Neural-network predictions for real and hypothetical materials:

Crystal, Space group, Theory, Largest phonon band gap [1/cm]
monoclinic Li₆Ca₃INCl₈, "C2/c, #15", ML-r2SCAN, 21
cubic LaPtBi, "F-43m, #216", ML-r2SCAN, 6